Values estimated by a neural network for materials that may not exist (not calculations):

When the (011) surface of C2H2CuN3 (space group P-1) (from the bulk band edges) is calculated with ML-r2SCAN, the ionization energy is 5.17 eV.

We ran ML-PBEsol on a (120) slab of TaZr14Sc (space group Amm2) and found that its surface energy γ is 1.82 J m-2.

When KVO2(SO4)·3H2O (space group P21) is calculated with ML-r2SCAN, without spin-orbit coupling, over all directions, the effective mass of electrons is 6.6 mₑ.

When BiSO3F (space group P212121) is calculated with ML-r2SCAN, the static dielectric constant ε0 is 20.1.

We ran an ML model of the study of adsorption in HSE06 (starting from r2SCAN's structures) on a (001) slab of Be3MgTe4 (space group Pm) and found that its adsorption energy E_ads of CO calculated with the HSE06 hybrid functional is -0.64 eV.

We ran ML-r2SCAN+rVV10 on non-crystalline Bi0.63Ti0.37Ox (remark: a learned potential made the glass) and found that its elastic modulus is 65 GPa.

When an amorphous SiO2/HfO2 gate stack with 10.9×10¹⁴ cations/cm² in its 50% Ce–50% Lu oxide dipole layer is calculated with ML-r2SCAN (remark: a learned potential made the glass; this method failed a lab check; the HfO2 is largely crystalline), the Vth change is -0.368 V.

When LiRbO2 (space group C2/m) is calculated with ML-r2SCAN, the hole effective mass is 4.4 mₑ.

We ran ML-r2SCAN on a (10-11) slab of HfB2 (space group P6/mmm) and found that its nitrogen adsorption energy calculated with the r²SCAN functional is -1.75 eV.

When a Cu(001)/TiAl-terminated Ti3AlN(001) stack is calculated with ML-r2SCAN+rVV10 (remark: this method failed a lab check), the interfacial work of separation is 3.28 J m-2.

We ran ML-r2SCAN+rVV10 on TcSnCl6 (space group P-31m) and found that its formation energy per atom is -1.06 eV atom⁻¹.

When MoBiCr2TiO9 (space group P21) is calculated with ML-r2SCAN+U+rVV10, the G-modulus is 91 GPa.

When crystalline OsTi on amorphous Al2O3 is calculated with ML-r2SCAN (remark: a learned potential made the glass), the ideal work of separation with unrelaxed surfaces is 3.49 J m-2.

We ran ML-r2SCAN on a stack with a mixed oxide of boron (75%) and yttrium (25%) between amorphous SiO2 and amorphous HfO2 (remark: a learned potential made the glass; this method failed a lab check; the HfO2 is largely crystalline) and found that its Vth change is -0.229 V.

We ran ML-r2SCAN on the (0001) surface of BiGe4Te5 (space group R-3m) and found that its surface energy γ is 0.14 J m-2.

We ran ML-r2SCAN+U on MnCaTeO6 (space group P312) and found that its effective mass of electrons is 5.5 mₑ.

We ran ML-r2SCAN+rVV10 on PbBiO5I (space group Aem2) and found that its predicted band gap is 2.44 eV.

We ran ML-r2SCAN+rVV10 on Si8H7N5O2 (space group P-1) and found that its effective mass of electrons is 2.11 mₑ.

We ran ML-r2SCAN on Mg2Sb2O5 (space group Pnma) and found that its effective mass of electrons is 0.72 mₑ.

We ran ML-r2SCAN on Y and Si on each other's sites in Y3Si (space group Pnma) (charge: 0) and found that its formation energy of a close antisite pair is 3.39 eV.

We ran ML-r2SCAN on Cu5La2Ge4 (space group P-1) and found that its plasma energy ħω_p is 3.18 eV.

When non-crystalline Nb–Te–Se (29 at.% Nb, 43 at.% Te and 28 at.% Se) is calculated with ML-r2SCAN with HSE06's shift (remark: a learned potential made the glass; this method failed a lab check), the predicted Eg (Tauc) is 1.26 eV.

We ran ML-r2SCAN on largely disordered CaCr on amorphous ZrO2 (remark: a learned potential made the glass) and found that its ideal work of separation with unrelaxed surfaces is 3.87 J m-2.

When amorphous Ta62La25Pb13 oxide is calculated with ML-r2SCAN+rVV10 (remark: a learned potential made the glass), the mass density (ρ) is 7.60 g/cm3.